Estimates, from a fitted model

For each compound: ML-estimated energy gap [electron-volts]; ML-estimated highest Γ-point phonon frequency [cm-1]; ML-estimated bulk modulus K [GPa]
Ba3Ho1.92Dy0.08P4S16, 3.3 592 34
Rb2NaInCl6 (R-3m, #166), 4.6 302 20
Ba2NbInS6, 1.4 419 57
Bi0.77Sb1.23Te2S, 0.32 203 42
CdInAlTe4, 1.8 306 30
Y2HfSe5, 0.9 238 75
LiNi0.26Mn1.74O4, 1.4 648 120
RbCe2AgSe4, 1.6 194 38